Learned estimates of DFT results for materials that may not exist (not calculations):

We ran ML-r2SCAN meta-GGA on Cu₂NbGa (space group Imm2, orthorhombic) and found that its largest atomic moment is 0.43 μB.